Calculated results with some random noise added

Compound	Case	Functional	Remark	(1+/0) defect level above the top of the valence band [eV]
monoclinic ZrO2	vacancy–hydrogen defect pair (v_Zr–H_i)	approximate DFT-HSE06	the host may rearrange around v_Zr–H_i(+1); the host may rearrange around v_Zr–H_i(0)	1.56